formula	space group	method	plasma frequency [eV]
ScMn6GaAs2	C2/m	ML-r2SCAN+rVV10	1.79